monoclinic Br2FGeRb (space group P21/m, No. 11) by ML-r²SCAN+rVV10 → energy separation between the two highest valence bands 0.068 eV
hexagonal Bi2Ca19Mg4Mn4Pt2 (space group P-6, No. 174) by ML-r²SCAN → interband contribution to ε2 at 3 eV 5.78